compound, theory, remark, work of adhesion W_ad for rigid separation [J/m2]
"largely disordered Zn3Ca electrode on a-Al2O3, with 4.5 interfacial O atoms per nm²", ML-r2SCAN, a learned potential made the glass, 2.61
Ir3Ta electrode on a-SiO2, ML-r2SCAN, a learned potential made the glass, 1.03